## Ir(111) on Si-ended W5Si3(110) (W5Si3 structure)
ML-r²SCAN+rVV10 results
remark: this method failed a lab check
work of separation: 4.34 J/m2

## Mg(0001) on LiGaO2(100) (β-NaFeO2 structure)
ML-r²SCAN+rVV10 results
remark: this method failed a lab check
work of separation: 1.84 J/m2

## W-terminated W2B(001)–Mo(110) interface
ML-r²SCAN+rVV10 results
remark: this method failed a lab check
work of separation: 5.97 J/m2

## WSi2(001)–Tl(0001) interface
ML-r²SCAN+rVV10 results
remark: this method failed a lab check
work of separation: 1.42 J/m2

## diamond-type C(111)–Mo(110) interface
ML-r²SCAN+rVV10 results
remark: this method failed a lab check
work of separation: 2.91 J/m2

## W-terminated WC(0001)–Nb(110) interface
ML-r²SCAN+rVV10 results
remark: this method failed a lab check
work of separation: 5.22 J/m2

## Ca-terminated CaZrO3(010)–Al(001) interface
ML-r²SCAN+rVV10 results
remark: this method failed a lab check
work of separation: 1.19 J/m2

## ScB2(10−11)–Au(001) interface
ML-r²SCAN+rVV10 results
remark: this method failed a lab check
work of separation: 2.98 J/m2

## Ir(111) on CaO(110) (rock salt structure)
ML-r²SCAN+rVV10 results
remark: this method failed a lab check
work of separation: 1.71 J/m2

## OsO2(101)–Ag(111) interface
ML-r²SCAN+rVV10 results
remark: this method failed a lab check
work of separation: 1.32 J/m2

## VN(110)–Pt(001) interface
ML-r²SCAN+rVV10 results
remark: this method failed a lab check
work of separation: 3.66 J/m2

## brookite-type TiO2(110)–Sc(0001) interface
ML-r²SCAN+rVV10 results
remark: this method failed a lab check
work of separation: 3.39 J/m2

## Cd(0001) on MoO3(100) (molybdite structure)
ML-r²SCAN+rVV10 results
remark: this method failed a lab check
work of separation: 0.64 J/m2

## ScN(001)–Li(110) interface
ML-r²SCAN+rVV10 results
remark: this method failed a lab check
work of separation: 1.14 J/m2

## Al-terminated LiAlO2(101)–Pt(001) interface
ML-r²SCAN+rVV10 results
remark: this method failed a lab check
work of separation: 1.62 J/m2

## Al-terminated Ta2AlC(0001)–Re(0001) interface
ML-r²SCAN+rVV10 results
remark: this method failed a lab check
work of separation: 4.56 J/m2

## La2SiO5(100)–Pb(001) interface
ML-r²SCAN+rVV10 results
remark: this method failed a lab check
work of separation: 0.53 J/m2

## polar orthorhombic hafnia-type ZrO2(100)–Al3Sc(111) interface
ML-r²SCAN+rVV10 results
remark: this method failed a lab check
work of separation: 1.48 J/m2

## LiYF4(112)–V(110) interface
ML-r²SCAN+rVV10 results
remark: this method failed a lab check
work of separation: 0.82 J/m2

## ZnTiO3(10−14)–Sr(001) interface
ML-r²SCAN+rVV10 results
remark: this method failed a lab check
work of separation: 1.62 J/m2

## LaInO3(100)–Na(110) interface
ML-r²SCAN+rVV10 results
remark: this method failed a lab check
work of separation: 1.10 J/m2

## V2O5(001)–Rh(001) interface
ML-r²SCAN+rVV10 results
remark: this method failed a lab check
work of separation: 1.18 J/m2

## Al3Sc(111) on YTaO4(010) (M′-fergusonite structure)
ML-r²SCAN+rVV10 results
remark: this method failed a lab check
work of separation: 0.77 J/m2

## MoN(0001)–Ir(111) interface
ML-r²SCAN+rVV10 results
remark: this method failed a lab check
work of separation: 3.28 J/m2

## Pb(111) on LaPO4(010) (monazite structure)
ML-r²SCAN+rVV10 results
remark: this method failed a lab check
work of separation: 0.34 J/m2

## LiF(110)–Cu3Au(111) interface
ML-r²SCAN+rVV10 results
remark: this method failed a lab check
work of separation: 0.54 J/m2

## HfN(110)–Pd(111) interface
ML-r²SCAN+rVV10 results
remark: this method failed a lab check
work of separation: 4.25 J/m2

## WO2(100)–Rh(111) interface
ML-r²SCAN+rVV10 results
remark: this method failed a lab check
work of separation: 2.28 J/m2

## Y2SiO5(−111)–Re(0001) interface
ML-r²SCAN+rVV10 results
remark: this method failed a lab check
work of separation: 1.31 J/m2

## Ta-terminated Ta2AlC(0001)–Rh(001) interface
ML-r²SCAN+rVV10 results
remark: this method failed a lab check
work of separation: 6.48 J/m2

## Ti(0001) on Ni2Si(100) (Co2Si structure)
ML-r²SCAN+rVV10 results
remark: this method failed a lab check
work of separation: 4.74 J/m2

## C54-type TiSi2(010)–Au(001) interface
ML-r²SCAN+rVV10 results
remark: this method failed a lab check
work of separation: 2.77 J/m2